Rough figures, taken from calculations and perturbed at random.

Question: For the (Y_Ti + F_O) complex in anatase titanium(IV) oxide, what is the association energy (neutral defects, positive if bound) in approximate DFT-HSE06? Answer: 2.91 eV.
Question: For Ga on Si's site next to Ga on Si's site in 4H-SiC (P63mc), what is the association energy (neutral defects, positive if bound) in approximate DFT-HSE06? Answer: about 0.4 eV.
The approximate DFT-HSE06 functional places the association energy (neutral defects, positive if bound) for the (Hᵢ + Hᵢ) complex in bixbyite diindium trioxide at -0.51 eV.
In approximate DFT-HSE06, the association energy (neutral defects, positive if bound) associated with the (Sn_In + C_As) complex in CuAu-I ordered InGaAs₂ (P4̄m2, atomically ordered alloy) is 1.50 eV.
